As1 Bi1 In1 P1 (space group #2), As$_\text{i}$ center by ML-r2SCAN with HSE06 band edges (remark: further charges may be stable) -> ε(0/−) − E$_{v}$ 0.44 eV
I1 Ir2 (space group #140), (321) facet by ML-r²SCAN -> E$_{surf}$ 0.13 J/m2
KLaO$_{2}$(10$\bar{1}$4) covered by KCl(100) by ML-r2SCAN+rVV10 with HSE06 band edges -> band offset VBM(film) − VBM(substrate) -2.07 eV
amorphous Si$_{18.4}$Zr$_{8}$Al$_{6.6}$B$_{1.7}$O$_{65.3}$ by ML-r2SCAN+rVV10 (remark: a learned potential made the glass) -> density ρ 3.03 g/cm3
Cs3ZnH5 (space group I4/mcm), Sr on Cs's site by ML-HSE (remark: further charges may be stable) -> ε(0/−) − E$_{v}$ 3.67 eV
ordered SrAl$_{0.5}$Ga$_{0.5}$TeAs (space group #7), As$_\text{i}$ center by ML-HSE (remark: further charges may be stable) -> ε(+/0) − E$_{v}$ 0.56 eV
Ac2Zr2O7 (space group Fd-3m) by ML-r²SCAN -> hole effective mass 1.89 m_e
TiAl(101)/TiO2-ended cubic perovskite-structured SrTiO$_{3}$(001) by ML-r2SCAN+rVV10 with HSE06 band edges -> Schottky barrier Φ$_{n}$ 0.00 eV
PbTiO$_{3}$/KNbO$_{3}$ heterojunction on a (001) KTaO$_{3}$ substrate by an ML model of a dielectric-dependent hybrid + spin-orbit coupling (remark: this method failed a lab check) -> band offset CBM(second layer) − CBM(first layer) -0.46 eV
amorphous Si$_{21.3}$Mg$_{8.2}$Y$_{6}$B$_{1.9}$O$_{62.6}$ by ML-r2SCAN+rVV10 (remark: a learned potential made the glass) -> density ρ 3.03 g/cm3
I7 Li8 Na1 O43 Ra14 (space group #225) by ML-r²SCAN -> formation energy from the elements -1.90 eV/atom
amorphous silver-tungsten-tellurium-selenium (23 at.% Ag, 4 at.% W, 44 at.% Te and 29 at.% Se) by ML-r²SCAN (remark: a learned potential made the glass) -> static relative permittivity 31.0
Au1 In1 Pt5 (space group #123) by ML-GGA-PBEsol -> predicted bandgap 0.00 eV
Ag2 Ba1 P4 (space group #70), Ba vacancy diffusion, ion charge: 2, path: the easiest by ML-r2SCAN on a learned potential's paths -> migration barrier 2.16 eV
interface between crystalline Ti$_{3}$Mg and a-SiO$_{2}$ by ML-r²SCAN (remark: a learned potential made the glass) -> W$_{sep}$ (unrelaxed) 3.01 J/m2
FeNi(001) contact on AlN(11$\bar{2}$0) by ML-r2SCAN+rVV10 with HSE06 band edges (remark: this method failed a lab check) -> Schottky barrier Φ$_{n}$ 2.75 eV
Sc26 Tl3 (space group #136) by ML-r2SCAN+rVV10 -> predicted bandgap 0.00 eV
Pd2 Ru3 Si4 (space group #15) by ML-HSE -> predicted bandgap 0.00 eV
HgOsO4 (space group C2/c), neutral O vacancy, O-rich by ML-r2SCAN+rVV10 -> formation enthalpy 2.26 eV
amorphous Hf$_{14.9}$Al$_{12.8}$Zr$_{7.8}$O$_{64.5}$ by ML-r2SCAN with HSE06's shift (remark: a learned potential made the glass; this method failed a lab check) -> predicted E$_{Tauc}$ 5.44 eV
ordered Cs$_{2}$Te$_{1.5}$Se$_{0.5}$S (space group #2), (110) facet by ML-r2SCAN+rVV10 -> E$_{vac}$ − E$_{VBM}$ 3.89 eV
Ag2 O1 (space group #63), V$_\text{Ag}$ (q = 0) center, under silver-rich conditions by ML-r2SCAN+rVV10 -> formation enthalpy 0.66 eV
Ca2 O5 U1 (space group #14), C$_\text{O}$ center by ML-HSE (remark: further charges may be stable) -> ε(0/−) − E$_{v}$ 2.94 eV
LiAlSiO4 (space group P21/c) by ML-r²SCAN -> optical dielectric constant calculated with r2SCAN 2.42
Gd$_{2}$BiO$_{2}$(001)/CaMnO$_{3}$(010) by ML-r2SCAN+rVV10 (remark: this method failed a lab check) -> ideal work of separation (W$_{sep}$) 4.64 J/m2
Al3 Mg1 Pt7 Si6 (space group #123) by ML-r²SCAN -> shear modulus 44.8 GPa
Al4 Be1 Ca3 Cl15 H5 (space group #8) by ML-r²SCAN -> static ε$_{r}$ 5.25
Bi$_{2}$Se$_{3}$(0001) covered by SiO$_{2}$(001) [I$\bar{4}$2d] by ML-r2SCAN+rVV10 with HSE06 band edges -> band offset VBM(film) − VBM(substrate) -3.46 eV
Ag1 Nb1 Si3 V1 (space group #8) by ML-r²SCAN -> predicted bandgap 0.00 eV
Zr(NH3)F4 (space group P-1) by ML-r2SCAN+rVV10 -> conduction-band effective mass 7.6 m_e
monolayer SnSe on PdTe2 by ML-r2SCAN+rVV10 -> W$_{ad}$ (unrelaxed) 0.43 J/m2
Na4ScRh3O8 (space group R-3m), (10-11) surface, from the bulk band edges by ML-r²SCAN -> E$_{vac}$ − E$_{VBM}$ 3.48 eV